Approximate values from a learned model for possibly hypothetical materials.

| Compound | Symmetry | System | Theory | IP [eV] |
|---|---|---|---|---|
| monoclinic Ba₃BiRu₂O₉(130) surface | C2/c | from the bulk band edges | ML-HSE06 | 5.00 |
| hexagonal Cs₃NiRu₂O₉(101̄0) surface | P6₃/mmc | from the bulk band edges | ML-r2SCAN+U | 4.13 |
| triclinic C₁₁H₉CuIN₃O(001) surface | P1̄ | from the bulk band edges | ML-HSE06 | 4.86 |
| Ra2Mn(PO4)(P2O7) | C2 | (10-1) surface, from the bulk band edges | ML-HSE06 | 7.74 |